Formula  Space group  Method  Energy separation between the two highest valence bands [eV]
SrCaCdCl6  P1  ML-r2SCAN+rVV10  0.009
KNaSnBr$_6$  P312, #149  ML-r2SCAN+rVV10  0.001
C(SO$_3$)$_2$  P2$_1$/c, #14  ML-r2SCAN+U  0.002
C$_7$H$_{12}$ClNO$_3$S  P$\bar{1}$, #2  ML-r2SCAN+rVV10  0.038